Output of a DFT surrogate for real and hypothetical materials.

With ML-r2SCAN with spin–orbit coupling, we obtain for CdSb2O6 (space group P-31m) a valence-band spin-splitting energy of 0.00 meV.
Calculations on monoclinic CaF₈Ni₂Sr (space group Cc) with ML-r2SCAN with spin–orbit coupling yield a valence-band spin-splitting energy of 0.35 meV.
With ML-r2SCAN with spin–orbit coupling, we obtain for triclinic C₁₇H₁₃N₃O₂S (space group P-1) a valence-band spin-splitting energy of 0.00 meV.
With ML-r2SCAN with spin–orbit coupling, we obtain for orthorhombic Ru₂Se₄Sn (space group Pnma) a valence-band spin-splitting energy of 0.00 meV.
With ML-r2SCAN with spin–orbit coupling, we obtain for monoclinic FrKS₄ThZn (space group P2/m) a valence-band spin-splitting energy of 0.00 meV.
With ML-r2SCAN with spin–orbit coupling, we obtain for monoclinic As₂Br₂SSe (space group P2₁/c) a valence-band spin-splitting energy of 0.00 meV.
Calculations on Mn2Nb3Zn3Po2Rh3 (space group F-43m) with ML-r2SCAN with spin–orbit coupling yield a valence-band spin-splitting energy of 2.98 meV.
With ML-r2SCAN with spin–orbit coupling, we obtain for Sr8H20C17N6O4 (space group P21/m) a valence-band spin-splitting energy of 0.00 meV.